Estimated by a model fitted to DFT

WSi2 (001)/Rb2Te (111) junction / estimated r2SCAN+rVV10 (remark: this method failed a lab check: work of separation) / interface separation energy 0.44 J/m2
Cu2CdGeTe4 (001)/Na3OCl (100) junction / estimated r2SCAN+rVV10 / interface separation energy 0.86 J/m2
Fm-3m NdTe(100) on Pm-3m FeCo(110) / estimated r2SCAN+rVV10 / interface separation energy 2.14 J/m2
Cu3Au(111) on BeAl2O4(100) (olivine structure) / estimated r2SCAN+rVV10 (remark: this method failed a lab check: a work of adhesion's change between two substrates) / work of interfacial separation per unit area 1.53 J/m2
Ni3S2 (10-11)/CuGaO2 (01-12) junction / estimated r2SCAN+rVV10 (remark: this method failed a lab check: work of separation) / interface separation energy 0.94 J/m2
Ru (0001)/Pt3Si (11-1) junction / estimated r2SCAN+rVV10 / interface separation energy 4.66 J/m2
P63/mmc Sr(10-10) on I4/mcm Ta2Ni(110) / estimated r2SCAN+rVV10 / interface separation energy 2.28 J/m2
P6/mmm LaCu2(10-11) on P63/mmc AuSn(10-10) / estimated r2SCAN+rVV10 / interface separation energy 2.21 J/m2
Gd2BiO2 (103)/NiAl (110) junction / estimated r2SCAN+rVV10 / interface separation energy 1.42 J/m2
WN (10-10)/SiC (100) [F-43m] junction / estimated r2SCAN+rVV10 (remark: this method failed a lab check: work of separation) / interface separation energy 2.86 J/m2
TiGe2 (010)/Li (111) junction / estimated r2SCAN+rVV10 / interface separation energy 1.89 J/m2
Cmmm Ta5B6(010) on Pm-3m HfRu(110) / estimated r2SCAN+rVV10 / interface separation energy 5.43 J/m2
LaMg3 (110)/CuGaS2 (110) junction / estimated r2SCAN+rVV10 (remark: this method failed a lab check: work of separation) / interface separation energy 1.8 J/m2
Zr5Al3C (10-10)/Sb2Se3 (101) junction / estimated r2SCAN+rVV10 (remark: this method failed a lab check: work of separation) / interface separation energy 2.23 J/m2
Ba3SnO (110)/BiOF (001) junction / estimated r2SCAN+rVV10 (remark: this method failed a lab check: work of separation) / interface separation energy 0.62 J/m2
Pd (111) deposited on OsO2 (101) / estimated r2SCAN+rVV10 (remark: this method has passed no lab check, and failed one on pairs that react) / work of interfacial separation per unit area 2.22 J/m2